Surrogate-model predictions

Crystal, System, Functional, Complex binding energy for (Cl_O-Zn_Zr)•••• from Cl_O••• + Zn_Zr• (> 0 is attractive) [eV]
baddeleyite (ZrO2), Cl–Zn complex (Cl_O–Zn_Zr), ML-predicted DFT-HSE06, 1.71